N4P2Zn (I-4, No. 82), N_i | ML-r2SCAN with HSE06 band edges (remark: further charges may be stable) | (−/0) charge transition level above the VBM: 3.13 eV
CaMg2O7Ti2 (Imm2, No. 44) | ML-DFT-HSE06 | estimated band gap E_g: 3.92 eV
NbNi3O6 (R-3, No. 148) | ML-r2SCAN+U | bulk modulus: 173 GPa
AgCrMg2Se4 (I-4, No. 82) | ML-DFT-HSE06 | estimated band gap E_g: 1.09 eV